TiNi3Zn2 (P4/mmm) by ML-DFT (r2SCAN) → Im ε_inter at ħω = 1 eV 37
Ta4CrSnAs3S9 (Pmc21) by ML-DFT (r2SCAN) → Im ε_inter at ħω = 1 eV 7
Li12InGa3Sn2 (P-62m) by ML-DFT (r2SCAN) → Im ε_inter at ħω = 1 eV 20
MgAlB4 (P6/mmm, #191) by ML-DFT (r2SCAN) → Im ε_inter at ħω = 1 eV 4.2
LaRhPtZn (Amm2) by ML-DFT (r2SCAN) → Im ε_inter at ħω = 1 eV 33
Ca2LaNi2 (C2/c, #15) by ML-DFT (r2SCAN) → Im ε_inter at ħω = 1 eV 33
HfNi2Cu (Pmmn, #59) by ML-DFT (r2SCAN) → Im ε_inter at ħω = 1 eV 31
LaZn (Pm-3m) by ML-DFT (r2SCAN) → Im ε_inter at ħω = 1 eV 33
Mg4NiCu3 (P4/mmm, #123) by ML-DFT (r2SCAN) → Im ε_inter at ħω = 1 eV 17
Ca10LaCd3N10 (P2, #3) by ML-r2SCAN+rVV10 → Im ε_inter at ħω = 1 eV 1.3
Sc4CuGa (P21/m, #11) by ML-DFT (r2SCAN) → Im ε_inter at ħω = 1 eV 35
ThSn6Ge3Pt12 (Pnma, #62) by ML-DFT (r2SCAN) → Im ε_inter at ħω = 1 eV 40
Ca2As3Rh3Se5 (P-62c, #190) by ML-DFT (r2SCAN) → Im ε_inter at ħω = 1 eV 8
CaRuSb3 (I4mm, #107) by ML-DFT (r2SCAN) → Im ε_inter at ħω = 1 eV 27
Mg6AgHf (P-6m2) by ML-DFT (r2SCAN) → Im ε_inter at ħω = 1 eV 50
Sr3Rh4Si4 (Immm, #71) by ML-DFT (r2SCAN) → Im ε_inter at ħω = 1 eV 34